Machine-learning estimates for known or invented materials (not simulated directly)

triclinic Mg1 O5 Si2 in P-1 by ML-HSE06 => static relative permittivity 8.2
monoclinic Ba2 H6 O6 Pd1 in P21/c by ML-r2SCAN+U and HSE06 => static relative permittivity 10.7
monoclinic F7 Ga1 Ti1 in P21 by ML-r2SCAN0 => static relative permittivity 8.8
monoclinic Er4 La2 S9 in P2/c by ML-r2SCAN => static relative permittivity 17.5
monoclinic Ca1 Cr1 Mo1 O6 Sm1 in Pc by ML-r2SCAN+U and HSE06 => static relative permittivity 19.4
monoclinic Ag1 F6 Pd1 Zn1 in C2/c by ML-r2SCAN+U and HSE06 => static relative permittivity 6.8
orthorhombic B2 Hf1 O5 in Pbcn by ML-r2SCAN => static relative permittivity 8.0
As2W2S9 in P63/m by ML-r2SCAN => static relative permittivity 8.3